Estimated by a model fitted to DFT

A pair made of a Zr dopant on an Al site and an Y dopant on an Al site in theta-aluminium oxide was studied in ML-estimated HSE (remark: shallow levels aren't counted), where its (1+/0) charge transition level above the VBM equals 5.22 eV. Within ML-predicted HSE, a pair made of a Zn dopant on an In site and a F dopant on a P site in zinc-blende indium(III) phosphide (F-43m, #216) is found to have an E_bind (neutral pair from neutral constituents, positive if bound) of 1.68 eV. Within surrogate HSE, a pair made of a Mn interstitial defect and a Co interstitial defect in diamond cubic elemental silicon (Fd-3m, #227) is found to have an E_bind (Fermi level at the valence band maximum, positive if bound) of -0.34 eV. A pair made of a Mn interstitial defect and a Zn dopant on an In site in cubic indium sesquioxide was studied in ML-estimated HSE (remark: shallow levels aren't counted), where its (1+/0) charge transition level below the CBM equals 0.12 eV. Within ML-estimated HSE, a pair made of an O-site vacancy and a Zr dopant on a Ce site in fluorite cerium(IV) oxide is found to have an E_bind (neutral pair from neutral constituents, positive if bound) of -0.22 eV. Within estimated HSE, a pair made of a N interstitial defect and a Zn dopant on a Si site in 4H-carborundum (P63mc, #186) is found to have an E_bind ((Zn_Si–N_i)^0 formed from Zn_Si^1- + N_i^1+, positive if bound) of 2.07 eV. Within estimated HSE, a pair made of a Cu interstitial defect and a Be interstitial defect in alpha-quartz silicon dioxide (P3221, #154) is found to have an E_bind ((Be_i–Cu_i)^1+ formed from Be_i^0 + Cu_i^1+, positive if bound) of 2.07 eV. Within ML-estimated HSE, a pair made of a Cu interstitial defect and a Zr-site vacancy in monoclinic zirconium oxide (P21/c, #14) is found to have an E_bind ((V_Zr–Cu_i)^1+ formed from V_Zr^1- + Cu_i^2+, positive if bound) of 2.57 eV. A pair made of a Na dopant on a Hf site and a N dopant on an O site in ferroelectric orthorhombic hafnium dioxide was studied in ML-predicted HSE, where its E_bind ((N_O–Na_Hf)^0 formed from N_O^3+ + Na_Hf^3-, positive if bound) equals 2.81 eV. Within ML-estimated HSE, a pair made of a P dopant on a Ga site and a Cu dopant on a Ga site in hexagonal gallium(III) nitride is found to have an E_bind (neutral pair from neutral constituents, positive if bound) of 5.56 eV. Within ML-HSE, a pair made of a K interstitial defect and a Ga dopant on a Si site in β-trisilicon tetranitride is found to have an E_bind ((Ga_Si–K_i)^2- formed from Ga_Si^1- + K_i^1-, positive if bound) of 0.06 eV. Within ML-estimated HSE, a pair made of a Cu interstitial defect and an Al dopant on a B site in c-boron nitride is found to have an E_bind ((Al_B–Cu_i)^2+ formed from Al_B^0 + Cu_i^2+, positive if bound) of 0.17 eV. Within surrogate r²SCAN, C migration by the vacancy mechanism in ZnO (P63mc) (wurtzite, on O's site, paired with a vacancy of O, charge -2) is found to have a migration barrier of 2.75 eV. Within estimated HSE, a pair made of a H interstitial defect and substitutional P in cubic carbon (Fd-3m, #227) is found to have an E_bind ((P_C–H_i)^2+ formed from P_C^1+ + H_i^1+, positive if bound) of -1.22 eV. As on N's site next to Hf on Al's site in wurtzite AlN (P63mc) was studied in estimated HSE (remark: shallow levels aren't counted), where its (0/1-) charge transition level above the VBM equals 5.12 eV. Lu on Si's site next to Zr on Si's site in HfSiO4 (I41/amd) was studied in ML-predicted HSE, where its E_bind (neutral pair from neutral constituents, positive if bound) equals 0.17 eV.